Estimates for ideal, clean interfaces

We ran surrogate r²SCAN+rVV10 on ThRh3 (100) with a PdAs2 (100) overlayer and found that its work of separation is 4.03 J/m².
We ran surrogate r²SCAN+rVV10 on HfRu (100) with a CoGe (001) overlayer and found that its work of separation is 4.76 J/m².